Machine-learning estimates, not calculations

{"formula": "monoclinic zirconium dioxide", "sg": "P2₁/c", "case": "complex formed by La incorporated on the Zr sublattice and Se incorporated on the O sublattice (La_{Zr}–Se_{O})", "xc": "estimated hybrid DFT (HSE06)", "E_bind (energy released on pairing) for neutral defects [eV]": 1.36}
{"formula": "aluminum nitride", "case": "complex formed by Ga incorporated on the Al sublattice and Re incorporated on the Al sublattice (Ga_{Al}–Re_{Al})", "xc": "ML-hybrid DFT (HSE06)", "E_bind (energy released on pairing) for neutral defects [eV]": 0.02}
{"formula": "diamond (carbon)", "case": "complex formed by substitutional Li and substitutional Sn (Li_{C}–Sn_{C})", "xc": "ML-estimated hybrid DFT (HSE06)", "E_bind (energy released on pairing) for Li_{C}⁺ + Sn_{C}⁰ -> (Li_{C}-Sn_{C})⁺ [eV]": 5.94}
{"formula": "hexagonal boron nitride", "case": "complex formed by antisite B on the N sublattice and Nb incorporated on the B sublattice (B_{N}–Nb_{B})", "xc": "ML-estimated hybrid DFT (HSE06)", "E_bind (energy released on pairing) for EF at the VBM [eV]": 1.22}
{"formula": "baddeleyite-type hafnia", "case": "complex formed by Cu incorporated on the Hf sublattice and Zr incorporated on the Hf sublattice (Cu_{Hf}–Zr_{Hf})", "xc": "ML-estimated hybrid DFT (HSE06)", "E_bind (energy released on pairing) for Cu_{Hf}²⁻ + Zr_{Hf}⁰ -> (Cu_{Hf}-Zr_{Hf})²⁻ [eV]": 0.1}
{"formula": "zircon-type ZrSiO₄", "case": "complex formed by Fe incorporated on the Zr sublattice and a H interstitial defect (Fe_{Zr}–Hᵢ)", "xc": "surrogate hybrid DFT (HSE06)", "E_bind (energy released on pairing) for Fe_{Zr}²⁻ + Hᵢ⁺ -> (Fe_{Zr}-Hᵢ)⁻ [eV]": 1.68}
{"formula": "β-gallium(III) oxide", "case": "complex formed by Al incorporated on the Ga sublattice and a N interstitial defect (Al_{Ga}–Nᵢ)", "xc": "ML-estimated hybrid DFT (HSE06)", "remark": "shallow levels aren't counted", "(+/0) charge transition level above the VBM [eV]": 2.37}
{"formula": "4H-silicon carbide", "case": "complex formed by In incorporated on the Si sublattice and Mg incorporated on the Si sublattice (In_{Si}–Mg_{Si})", "xc": "ML-hybrid DFT (HSE06)", "E_bind (energy released on pairing) for In_{Si}⁰ + Mg_{Si}⁺ -> (In_{Si}-Mg_{Si})⁺ [eV]": 0.15}